Learned estimates of DFT results for possibly hypothetical materials (not first-principles results):

ML-r2SCAN gives Li2Cd2P3 (C2/m) (remark: without LO-TO splitting) a highest phonon wavenumber at q = 0 (without LO–TO splitting) of 480 1/cm.

ML-r2SCAN gives Ca10Sc2Zn9Rh3 (P-42m) a predicted Eg of 0.0 eV.

ML-PBEsol predicts that BiMoSc2Te3 (P3m1) has a B0 of 49 GPa.

ML-HSE06 gives a Sr3TeO6(010) slab (P2_1/c, No. 14) (from the bulk band edges) an ionization potential of 7.2 eV.